A fitted model's guesses for known or invented materials:

We ran ML-r²SCAN+rVV10 on ZnBa2F6 (P21/c) (at 300 K) and found that its phonon thermal conductivity κph in grains of size 100 nm is 1.01 W/(m K).